ML estimates for known or invented materials.

Calculations on CaYSbO6 [P-31c, #163] with ML-HSE yield a predicted electronic band gap of 3.68 eV.
Calculations on the Ge1−xSnx (x = 0.03125)–Si1−xGex (x = 0.1875) heterointerface on a (110) GaAs substrate with ML-HSE06 with spin–orbit coupling (remark: this method failed a lab check) yield a valence band offset E_v(Ge0.96875Sn0.03125) − E_v(Si0.8125Ge0.1875) of 0.57 eV.
Calculations on a Ca monovacancy (V_Ca) in NaCaTm2P5O17 [P-1, #2] with ML-DD-RSH-CAM (remark: further charges may be stable; 4f levels left out) yield a (+/0) CTL above the VBM of 1.67 eV.
Calculations on Cs2Re3Mo3Se3Pt3 [P-6] with ML-r2SCAN+rVV10 yield a modulus of rigidity (G) of 24.4 GPa.
Calculations on Sc3Pd2Sb4 [C2/m, #12] with ML-r²SCAN yield a plasma energy of 2.77 eV.
With ML-HSE, we obtain for Se on Sb's site in Ag3SbSe3 [I-4] (remark: further charges may be stable) a (+/0) CTL above the VBM of 0.37 eV.
Calculations on Ba2P6O17 [P21, #4] with ML-r²SCAN yield an average electron effective mass of 0.56 m0.
With ML-r²SCAN, we obtain for the a-SiO2/a-HfO2 heterostructure with a ternary oxide interlayer of 75 cation% Ga and 25 cation% Zr (remark: a learned potential made the glass; this method failed a lab check; the HfO2 is largely crystalline) a threshold voltage shift ΔV_th of 0.078 V.
Calculations on a neutral O monovacancy (V_O) in γ-magnesium orthogermanate (μ_O at the O-rich limit) with ML-r²SCAN yield an E_f of 4.92 eV.
With ML-r2SCAN+rVV10, we obtain for SnO2(110)/tetragonal GeO2(110) (remark: this method failed a lab check) a work of separation per unit area of 1.30 J m⁻².
Calculations on the TiB2/Ga2AsSb(001) contact with ML-r²SCAN yield an interface energy E_int of 2.28 J m⁻².
With ML-r²SCAN, we obtain for Ni5Al6O14 [P2/m] (at 300 K) a lattice contribution to thermal conductivity in the isotopically pure limit of 15.0 W m⁻¹ K⁻¹.
With ML-r2SCAN+rVV10, we obtain for CdZn2S3(110) surface [Cmc21, #36] an ionization potential (IP) of 6.40 eV.
With ML-r2SCAN+rVV10, we obtain for diamond-structured C(111) covered by Ru(0001) (remark: this method failed a lab check) an interface separation energy of 2.70 J m⁻².
With ML-r2SCAN with HSE06's shift, we obtain for In2O3-MgO-WO3 glass (31.9 mol% MgO and 23.2 mol% WO3, balance In2O3) (remark: a learned potential made the glass; this method failed a lab check) a predicted optical band gap E_g from the Tauc plot of 3.36 eV.
With ML-r2SCAN+rVV10, we obtain for Si19H18O3 [C2] an enthalpy of formation of -0.24 eV per atom.